Estimated by a model fitted to DFT

## cubic barium stannate (110)/tetragonal actinium oxychloride (001)
ML-predicted r²SCAN+rVV10 results
work of separation: 1.25 J/m²

## Cmcm Nb2B3(010) on P-3m1 Ta2C(01-11)
ML-predicted r²SCAN+rVV10 results
work of separation: 4.65 J/m²

## tetragonal hafnium dihydride (101)/CaF2-type nickel disilicide (111)
ML-predicted r²SCAN+rVV10 results
work of separation: 2.36 J/m²

## 3C-Ag(110)/scheelite-type SrZnF4(101)
ML-predicted r²SCAN+rVV10 results
remark: this method failed a lab check: work of separation
work of separation: 0.64 J/m²

## P4/nmm ZrSiSe(001) on P6222 NbGe2(0001)
ML-predicted r²SCAN+rVV10 results
work of separation: 0.91 J/m²

## cubic tantalum nitride (100)/tetragonal CoPt(101)
ML-predicted r²SCAN+rVV10 results
work of separation: 3.28 J/m²

## P21/c As2S3(010) on Pnma ThSe2(001)
ML-predicted r²SCAN+rVV10 results
work of separation: 0.46 J/m²

## Pmmn Cu3Ge(100) on Pm-3m TmTl(111)
ML-predicted r²SCAN+rVV10 results
work of separation: 2.18 J/m²

## tetragonal manganese(II) fluoride (110)/tetragonal RuIn3(101)
ML-predicted r²SCAN+rVV10 results
work of separation: 0.98 J/m²

## orthorhombic copper diselenide (001)/hexagonal tantalum diboride (10-12)
ML-predicted r²SCAN+rVV10 results
work of separation: 3.21 J/m²

## P42/mnm IrO2(110) on Fm-3m Pd(100)
ML-predicted r²SCAN+rVV10 results
work of separation: 2.33 J/m²

## rock-salt niobium nitride (100)/cubic thallium hexachloroplatinate (100)
ML-predicted r²SCAN+rVV10 results
remark: this method failed a lab check: work of separation
work of separation: 0.63 J/m²

## barium(110) coating on lanthanum oxyorthosilicate (100)
ML-predicted r²SCAN+rVV10 results
remark: this method failed a lab check: a work of adhesion's change between two substrates
work of separation: 0.8 J/m²

## orthorhombic Ir3Si4(100)/tetragonal TiGa3(001)
ML-predicted r²SCAN+rVV10 results
work of separation: 3.14 J/m²

## C49 hafnium digermanide (010)/rhombohedral perovskite LaCuO3(10-14)
ML-predicted r²SCAN+rVV10 results
work of separation: 4.01 J/m²

## monoclinic molybdenum dioxide (100)/titanium dioxide (110) [P4_2/mnm]
ML-predicted r²SCAN+rVV10 results
remark: this method failed a lab check: work of separation
work of separation: 1.14 J/m²

## L-Mg2NF(001)/cubic barium stannate (100)
ML-predicted r²SCAN+rVV10 results
work of separation: 3.15 J/m²

## cubic ZrRh3(100)/orthorhombic hafnium pentatelluride (010)
ML-predicted r²SCAN+rVV10 results
work of separation: 1.71 J/m²

## Al3Sc(111) coating on yttrium orthoaluminate (010)
ML-predicted r²SCAN+rVV10 results
remark: this method failed a lab check: a work of adhesion's change between two substrates
work of separation: 2.13 J/m²

## hexagonal tungsten carbide (10-10)/tetragonal diplatinum silicide (100)
ML-predicted r²SCAN+rVV10 results
work of separation: 3.45 J/m²

## cubic calcium(111)/monoclinic Ta2Se3(10-1)
ML-predicted r²SCAN+rVV10 results
work of separation: 1.43 J/m²

## trigonal MgAl2C2(0001)/cubic gallium antimonide (111)A
ML-predicted r²SCAN+rVV10 results
work of separation: 0.81 J/m²

## tetragonal Ti5Te4(110)/orthorhombic CaTi2O4(001)
ML-predicted r²SCAN+rVV10 results
work of separation: 0.9 J/m²

## hexagonal cadmium(10-10)/tetragonal zinc cyanamide (110)
ML-predicted r²SCAN+rVV10 results
remark: this method failed a lab check: work of separation
work of separation: 0.51 J/m²

## Pm-3m YAg(110) on R-3m NaN3(01-12)
ML-predicted r²SCAN+rVV10 results
remark: this method failed a lab check: work of separation
work of separation: 0.68 J/m²

## lanthanum(111) coating on lead fluoride (111)
ML-predicted r²SCAN+rVV10 results
remark: this method failed a lab check: a work of adhesion's change between two substrates
work of separation: 2.67 J/m²

## Pm-3m ZrRh3(100) on I4/mcm Ta2Ni(211)
ML-predicted r²SCAN+rVV10 results
work of separation: 6.2 J/m²

## spinel magnesium scandium sulfide (110)/chalcopyrite copper aluminum ditelluride (110)
ML-predicted r²SCAN+rVV10 results
work of separation: 0.79 J/m²

## MgCu2-type YNi2(110)/cubic boron arsenide (110)
ML-predicted r²SCAN+rVV10 results
remark: this method failed a lab check: work of separation
work of separation: 3.17 J/m²

## hexagonal magnesium diboride (10-10)/orthorhombic AlGaN2(100) [wurtzite (11-20)]
ML-predicted r²SCAN+rVV10 results
remark: this method failed a lab check: work of separation
work of separation: 2.68 J/m²

## cubic titanium carbide (100)/hexagonal zirconium diboride (10-11)
ML-predicted r²SCAN+rVV10 results
work of separation: 2.93 J/m²

## hexagonal Ti2AlC(0001)/orthorhombic YCuS2(100)
ML-predicted r²SCAN+rVV10 results
remark: this method failed a lab check: work of separation
work of separation: 2.2 J/m²